Estimated by a model fitted to DFT

P42/mnm ZnF2(100) on Fm-3m AgCl(110) was studied in ML-predicted r2SCAN+rVV10, where its ideal work of separation equals 0.56 J/m^2.
the Ti5Se4(100)/Nb2Se3(10-1) interface was studied in ML-predicted r2SCAN+rVV10, where its ideal work of separation equals 0.78 J/m^2.
Within ML-predicted r2SCAN+rVV10, the Y2C(10-14)/V3Si(100) interface is found to have an ideal work of separation of 2.6 J/m^2.
the Ti3O(0001)/Cu3Au(111) interface was studied in ML-predicted r2SCAN+rVV10, where its ideal work of separation equals 4.05 J/m^2.
the TaSe3(001)/SrIn2P2(0001) interface was studied in ML-predicted r2SCAN+rVV10 (remark: this method failed a lab check: work of separation), where its ideal work of separation equals 1.12 J/m^2.
Within ML-predicted r2SCAN+rVV10, the MgPd(110)/SiTe2(0001) interface is found to have an ideal work of separation of 1.5 J/m^2.
the InTaO4(010)/BeSiN2(010) interface was studied in ML-predicted r2SCAN+rVV10, where its ideal work of separation equals 2.55 J/m^2.
Within ML-predicted r2SCAN+rVV10, the Li(110)/ZrIr3(111) interface is found to have an ideal work of separation of 2.71 J/m^2.
Within ML-predicted r2SCAN+rVV10, the NiB(010)/AuBr(001) interface (remark: this method failed a lab check: work of separation) is found to have an ideal work of separation of 0.48 J/m^2.
Within ML-predicted r2SCAN+rVV10, I-42d AgAlS2(101) on F-43m CdS(110) is found to have an ideal work of separation of 0.91 J/m^2.
Li(110)/ReB2(10−10) was studied in ML-predicted r2SCAN+rVV10 (remark: this method has passed no lab check, and failed one on pairs that react), where its ideal work of separation equals 2.99 J/m^2.
the Zr2InN(10-10)/Ni3Se2(11-20) interface was studied in ML-predicted r2SCAN+rVV10, where its ideal work of separation equals 2.62 J/m^2.
Within ML-predicted r2SCAN+rVV10, Rh(111)/ε-TaN-type TaN(11−20) (remark: this method has passed no lab check, and failed one on pairs that react) is found to have an ideal work of separation of 2.95 J/m^2.
Within ML-predicted r2SCAN+rVV10, P42/mnm MoO2(101) on R-3c InBO3(10-11) (remark: this method failed a lab check: work of separation) is found to have an ideal work of separation of 1.46 J/m^2.
Within ML-predicted r2SCAN+rVV10, the Ti2AlN(0001)/hexagonal YSi2(10-11) interface is found to have an ideal work of separation of 3.46 J/m^2.
the PrPt2(111)/YSi(111) interface was studied in ML-predicted r2SCAN+rVV10, where its ideal work of separation equals 2.6 J/m^2.
the SrCaSi(100)/cubic BN(111)A interface was studied in ML-predicted r2SCAN+rVV10, where its ideal work of separation equals 1.83 J/m^2.
the Tc(0001)/NbAs(001) interface was studied in ML-predicted r2SCAN+rVV10, where its ideal work of separation equals 4.78 J/m^2.
Within ML-predicted r2SCAN+rVV10, the YSe(100)/TiCoSb(110) interface (remark: this method failed a lab check: work of separation) is found to have an ideal work of separation of 1.82 J/m^2.
Within ML-predicted r2SCAN+rVV10, the WN(0001)/TbMg(111) interface is found to have an ideal work of separation of 4.13 J/m^2.
Within ML-predicted r2SCAN+rVV10, the Zr5Te6(10-11)/Ba2In2O5(100) interface (remark: this method failed a lab check: work of separation) is found to have an ideal work of separation of 2.57 J/m^2.
Within ML-predicted r2SCAN+rVV10, the PdGe(011)/Pt2Si(101) interface is found to have an ideal work of separation of 2.11 J/m^2.
the NbSe2(0001)/cubic ZrO2(110) interface was studied in ML-predicted r2SCAN+rVV10 (remark: this method failed a lab check: work of separation), where its ideal work of separation equals 0.54 J/m^2.
the AgTaF6(001)/LiCl(100) interface was studied in ML-predicted r2SCAN+rVV10, where its ideal work of separation equals 0.51 J/m^2.
Within ML-predicted r2SCAN+rVV10, the Pt2B(0001)/ThSe(100) interface is found to have an ideal work of separation of 2.93 J/m^2.
Within ML-predicted r2SCAN+rVV10, P-3m1 HfTe2(0001) on Fm-3m Al(100) is found to have an ideal work of separation of 0.43 J/m^2.
Cu(001) on LaGaO3(010) (orthorhombic perovskite structure) was studied in ML-predicted r2SCAN+rVV10 (remark: this method failed a lab check: a work of adhesion's change between two substrates), where its ideal work of separation equals 1.93 J/m^2.
Within ML-predicted r2SCAN+rVV10, Ir(001)/V2O5(001) (remark: this method failed a lab check: a work of adhesion's change between two substrates) is found to have an ideal work of separation of 1.16 J/m^2.
the Ni3S2(10-11)/PdS(001) interface was studied in ML-predicted r2SCAN+rVV10 (remark: this method failed a lab check: work of separation), where its ideal work of separation equals 1.13 J/m^2.
the Tl(0001)/RbErO2(0001) interface was studied in ML-predicted r2SCAN+rVV10 (remark: this method failed a lab check: work of separation), where its ideal work of separation equals 0.33 J/m^2.
Within ML-predicted r2SCAN+rVV10, the W2C(101)/Ta2C(01-11) interface is found to have an ideal work of separation of 4.5 J/m^2.
Within ML-predicted r2SCAN+rVV10, Im-3m Li(100) on P43212 ZnP2(001) (remark: this method failed a lab check: work of separation) is found to have an ideal work of separation of 1.64 J/m^2.